Surrogate-model predictions for possibly hypothetical materials (not calculations)

[ML-HSE] Mg3BN3 [P63/m]: E_f = -0.87 eV per atom
[ML-r²SCAN+rVV10] P6/mmm NbAu2(10-10) on I-42d CuGaS2(110), fit 2 (remark: this method failed a lab check): interface separation energy = 2.49 J/m2
[ML-r²SCAN with HSE06 band edges] Cu2CdGeSe2S2 [Fmm2], F on S's site, in the growth that favours it most (remark: further charges may be stable): formation energy for E_F in the middle of the band gap = 1.20 eV
[ML-r²SCANh] rhombohedral Pb₂ZrIrO₆ [R3m, #160]: static dielectric constant ε_0 = 69
[ML-HSE06 + spin-orbit coupling] Al₀.₅Ga₀.₅N/In₀.₃₁₂₅Al₀.₄₃₇₅Ga₀.₂₅N heterostructure grown on GaN(0001) (remark: this method failed a lab check): electron barrier from Al₀.₅Ga₀.₅N into In₀.₃₁₂₅Al₀.₄₃₇₅Ga₀.₂₅N = -1.00 eV
[ML-HSE] CaMgBe4P4 [P2/m], (001) surface, from the bulk band edges: ionisation energy = 4.21 eV
[ML-r²SCAN+rVV10 with HSE06 band edges] Nb (110) [Im-3m] on top of MoO₃ (100) [Pnma] (remark: this method failed a lab check): Φ_Bn = 0.15 eV
[ML-r²SCAN+rVV10] amorphous Si61La22Sc17 oxynitride with 31% N (remark: a learned potential made the glass): tensile modulus = 108 GPa